Within ML-r2SCAN, the Nb–S antisite pair in Nb2S (C2/m) (charge: 0) is found to have an energy cost of swapping two nearby atoms of 3.5 eV.

Pd and Ni on each other's sites in NiGe3Te7Pd4S (Imma) (charge: 0) was studied in ML-r2SCAN, where its energy cost of swapping two nearby atoms equals 0.3 eV.

Within ML-r2SCAN, the Cu–P antisite pair in YCu2P2 (I4/mmm) (charge: 0) is found to have an energy cost of swapping two nearby atoms of 2.2 eV.

The Sn–Lu antisite pair in LuNiSn4 (R3m) (charge: 0) was studied in ML-r2SCAN, where its energy cost of swapping two nearby atoms equals 1.3 eV.

Within ML-r2SCAN, the Sr–Hg antisite pair in Sr2HgAsP (Cmc2_1) (charge: 0) is found to have an energy cost of swapping two nearby atoms of 2.2 eV.

Within ML-r2SCAN, the H–C antisite pair in C8H14N2O9 (P-1) (charge: 0) is found to have an energy cost of swapping two nearby atoms of 0.8 eV.

Within ML-r2SCAN, the Cu–Ga antisite pair in GaCuS3O2 (P1) (charge: 0) is found to have an energy cost of swapping two nearby atoms of 0.9 eV.

Within ML-r2SCAN, Th and C on each other's sites in Ca2Th2C3 (I213) (charge: 0) is found to have an energy cost of swapping two nearby atoms of 6.3 eV.

C and N on each other's sites in ZnCN2 (I-42d) (charge: 0) was studied in ML-r2SCAN, where its energy cost of swapping two nearby atoms equals 2.5 eV.

The Co–N antisite pair in CoN (Pnma) (charge: 0) was studied in ML-r2SCAN, where its energy cost of swapping two nearby atoms equals 5.1 eV.

The Ba–Zn antisite pair in BaMgZn (P2_1/c) (charge: 0) was studied in ML-r2SCAN, where its energy cost of swapping two nearby atoms equals 1.9 eV.

Within ML-r2SCAN, the Pd–W antisite pair in PdZr7W16O64 (R3) (charge: 0) is found to have an energy cost of swapping two nearby atoms of 3.0 eV.

Within ML-r²SCAN+rVV10, the Cl–Br antisite pair in ordered KBr0.25Cl0.75 (Cmmm) (charge: 0) is found to have an energy cost of swapping two nearby atoms of -0.1 eV.

The Fe–Mg antisite pair in Mg2FeF6 (P4_2/mnm) (charge: 0) was studied in ML-r²SCAN+U, where its energy cost of swapping two nearby atoms equals 0.1 eV.

Within ML-r2SCAN, Ta and Ti on each other's sites in TiTa3C4 (Pm-3m) (charge: 0) is found to have an energy cost of swapping two nearby atoms of 0.0 eV.

Within ML-r2SCAN, the Ga–Ta antisite pair in GaTaO4 (C2/m) (charge: 0) is found to have an energy cost of swapping two nearby atoms of 1.6 eV.